Machine-learning estimates, not calculations

tetragonal Ti5Se4(100)/fluorite-type DyH2(111) stack | surrogate r2SCAN+rVV10 | work of separation: 1.1 J/m²
Im-3m Na(111) on P63/mmc NiAs(10-10) | surrogate r2SCAN+rVV10 | work of separation: 1.5 J/m²
Fd-3m ZrW2(110) on P4/mmm CoPt(101) | surrogate r2SCAN+rVV10 | work of separation: 4.5 J/m²
Fm-3m Al(110) on P6/mmm ThNi2(0001) | surrogate r2SCAN+rVV10 | work of separation: 3.8 J/m²
film of Na(110) on ZrO2-terminated cubic perovskite-type BaZrO3(001) | surrogate r2SCAN+rVV10 (remark: this method failed a lab check: a work of adhesion's change between two substrates) | work of separation: 0.7 J/m²
orthorhombic AuSn4(010)/orthorhombic perovskite SrNbO3(010) stack | surrogate r2SCAN+rVV10 | work of separation: 1.2 J/m²
P2/c ScNbO4(110) on Fm-3m BaTe(100) | surrogate r2SCAN+rVV10 | work of separation: 0.6 J/m²
hexagonal Ti(10-10)/monoclinic NbSb2(20-1) stack | surrogate r2SCAN+rVV10 | work of separation: 3.3 J/m²
cubic ScPt3(110)/orthorhombic SiSe2(110) stack | surrogate r2SCAN+rVV10 (remark: this method failed a lab check: work of separation) | work of separation: 1.4 J/m²
Fm-3m LiBr(110) on P42/mnm MgF2(110) | surrogate r2SCAN+rVV10 | work of separation: 0.5 J/m²
grossite CaAl4O7(100)/monoclinic ZnSiO3(100) stack | surrogate r2SCAN+rVV10 | work of separation: 1.6 J/m²
tetragonal NbAs(001)/rhombohedral Th3N4(0001) stack | surrogate r2SCAN+rVV10 (remark: this method failed a lab check: work of separation) | work of separation: 3.2 J/m²
cubic V3Sb(110)/cubic MgTe2(100) stack | surrogate r2SCAN+rVV10 (remark: this method failed a lab check: work of separation) | work of separation: 3 J/m²
P63/mmc Ti2GaC(0001) on Pnna GeAsSe(001) | surrogate r2SCAN+rVV10 (remark: this method failed a lab check: work of separation) | work of separation: 2.7 J/m²
cubic La(111)/trigonal CaMg2Bi2(0001) stack | surrogate r2SCAN+rVV10 (remark: this method failed a lab check: work of separation) | work of separation: 1.5 J/m²
tetragonal NbAs(001)/cubic GeTe(100) stack | surrogate r2SCAN+rVV10 (remark: this method failed a lab check: work of separation) | work of separation: 3.2 J/m²
tetragonal Rb2HgO2(001)/tetragonal GeO2(100) stack | surrogate r2SCAN+rVV10 | work of separation: 0.3 J/m²
hexagonal close-packed Lu(0001)/orthorhombic Ru2Si(001) stack | surrogate r2SCAN+rVV10 | work of separation: 4.1 J/m²
P-3m1 TiSe2(0001) on R-3 MgPSe3(0001) | surrogate r2SCAN+rVV10 (remark: this method failed a lab check: work of separation) | work of separation: 0.3 J/m²
tetragonal TaMoN(001)/trigonal HfS2(0001) stack | surrogate r2SCAN+rVV10 (remark: this method failed a lab check: work of separation) | work of separation: 1.1 J/m²
P41212 TeO2(110) on Pnma YF3(101) | surrogate r2SCAN+rVV10 | work of separation: 0.4 J/m²
orthorhombic Ni2Si(100)/orthorhombic Y3Ge5(010) stack | surrogate r2SCAN+rVV10 | work of separation: 2.8 J/m²
hexagonal VB2(10-11)/orthorhombic ZrTe5(010) stack | surrogate r2SCAN+rVV10 | work of separation: 0.7 J/m²
cubic MgAg(111)/SnSe(100) (Pnma) stack | surrogate r2SCAN+rVV10 (remark: this method failed a lab check: work of separation) | work of separation: 0.9 J/m²